Estimated by a model fitted to DFT

P6/mmm VB2(10-11) on R-3m MoB2(10-14) | ML-predicted r²SCAN+rVV10 | W_sep: 3.6 J/m2
P6/mmm CoSn(0001) on P63/mmc MoTe2(0001) | ML-predicted r²SCAN+rVV10 (remark: this method failed a lab check: work of separation) | W_sep: 1.19 J/m2
In (101) bonded to MgO (001) (rock salt type) | ML-predicted r²SCAN+rVV10 (remark: this method failed a lab check: a work of adhesion's change between two substrates) | W_sep: 0.4 J/m2
SiS₂ (010) [Ibam]/RbAu (100) [Pm-3m] junction | ML-predicted r²SCAN+rVV10 | W_sep: 0.31 J/m2
Cu₂ZnSnSe₄ (001) [I-4]/PbTiO₃ (100) [Pm-3m] junction | ML-predicted r²SCAN+rVV10 | W_sep: 1.22 J/m2
Si (110) [Fd-3m]/MgF₂ (100) [P4₂/mnm] junction | ML-predicted r²SCAN+rVV10 | W_sep: 0.46 J/m2
GdScO₃ (100) [Pnma]/SiC (110) [F-43m] junction | ML-predicted r²SCAN+rVV10 | W_sep: 2.74 J/m2
P4/nmm ZrSiSe(001) on Pm-3n V3Sn(111) | ML-predicted r²SCAN+rVV10 | W_sep: 1.53 J/m2
MnBi (10-10) [P6₃/mmc]/BaSiO₃ (001) [P2₁2₁2₁] junction | ML-predicted r²SCAN+rVV10 (remark: this method failed a lab check: work of separation) | W_sep: 0.35 J/m2
LaBi (100) [Fm-3m]/IrO₂ (100) [P4₂/mnm] junction | ML-predicted r²SCAN+rVV10 | W_sep: 2.57 J/m2
Nd₂S₃ (101) [Pnma]/KHoS₂ (10-14) [R-3m] junction | ML-predicted r²SCAN+rVV10 | W_sep: 0.8 J/m2
Pd₃Sn (111) [Pm-3m]/SiO₂ (101) [I-42d] junction | ML-predicted r²SCAN+rVV10 (remark: this method failed a lab check: work of separation) | W_sep: 1.82 J/m2
Mg (10-10) [P6₃/mmc]/CoAl (110) [Pm-3m] junction | ML-predicted r²SCAN+rVV10 | W_sep: 2.3 J/m2
SrAg₅ (11-21) [P6/mmm]/Ho (0001) [P6₃/mmc] junction | ML-predicted r²SCAN+rVV10 | W_sep: 2.35 J/m2
Pm-3m MgAg(111) on Pm-3m SrTiO3(100) | ML-predicted r²SCAN+rVV10 (remark: this method failed a lab check: work of separation) | W_sep: 1.73 J/m2
Tb (0001) [P6₃/mmc]/4H SiC (10-10) junction | ML-predicted r²SCAN+rVV10 (remark: this method failed a lab check: work of separation) | W_sep: 4.04 J/m2
Mo (110) [Im-3m]/Ni₃Sn₄ (100) [C2/m] junction | ML-predicted r²SCAN+rVV10 | W_sep: 3.62 J/m2
YB₁₂ (110) [Fm-3m]/Cu₃VS₄ (110) [P-43m] junction | ML-predicted r²SCAN+rVV10 (remark: this method failed a lab check: work of separation) | W_sep: 1.87 J/m2
BiTi₈O₇ (010) [Cmmm]/Mg₂NF (101) [I4₁/amd] junction | ML-predicted r²SCAN+rVV10 (remark: this method failed a lab check: work of separation) | W_sep: 0.95 J/m2
TaN (10-10) [P-62m]/YNi₂ (100) [Fd-3m] junction | ML-predicted r²SCAN+rVV10 | W_sep: 4.4 J/m2
HfH₂ (101) [I4/mmm]/BaMg₂Bi₂ (10-11) [P-3m1] junction | ML-predicted r²SCAN+rVV10 (remark: this method failed a lab check: work of separation) | W_sep: 0.86 J/m2
InOF (101) [Fddd]/InAs (110) [F-43m] junction | ML-predicted r²SCAN+rVV10 | W_sep: 0.88 J/m2
Pm-3m TmAu(100) on C2/m CoGe(001) | ML-predicted r²SCAN+rVV10 | W_sep: 3.65 J/m2
Pd (111) [Fm-3m]/LaH₂ (110) [Fm-3m] junction | ML-predicted r²SCAN+rVV10 | W_sep: 3.06 J/m2
PtSn₂ (111) [Fm-3m]/Tm (0001) [P6₃/mmc] junction | ML-predicted r²SCAN+rVV10 | W_sep: 2.75 J/m2
WC (10-11) [P-6m2]/VIr₃ (100) [Pm-3m] junction | ML-predicted r²SCAN+rVV10 | W_sep: 5.62 J/m2
C2/c ZrMo2O8(001) on Pbca PdSe2(001) | ML-predicted r²SCAN+rVV10 | W_sep: 0.28 J/m2
NbC (100) [Fm-3m]/K₂PtCl₄ (001) [P4/mmm] junction | ML-predicted r²SCAN+rVV10 (remark: this method failed a lab check: work of separation) | W_sep: 0.29 J/m2
Fm-3m Pt(110) on I4/mcm Ni2B(101) | ML-predicted r²SCAN+rVV10 | W_sep: 4.68 J/m2
Zr(0001) on TaN-ended TaN(10−11) (tungsten carbide structure) | ML-predicted r²SCAN+rVV10 (remark: this method has passed no lab check, and failed one on pairs that react) | W_sep: 4.55 J/m2
InSb (110) [F-43m]/AgGaSe₂ (101) [I-42d] junction | ML-predicted r²SCAN+rVV10 | W_sep: 0.59 J/m2
NbAu₂ (11-20) [P6/mmm]/ScAlN₂ (110) [Pmc2₁] [wurtzite (10-10)] junction | ML-predicted r²SCAN+rVV10 (remark: this method failed a lab check: work of separation) | W_sep: 2.4 J/m2